1. BaCaAlZn2In4Ir in Pmm2, (201) surface: ML-r²SCAN WF 3.59 eV